Estimates for ideal, clean interfaces

- P4/nmm LaCuOSe(100)/P-421m BaTe3(101) junction: surrogate r2SCAN+rVV10 work of separation 0.8 J/m²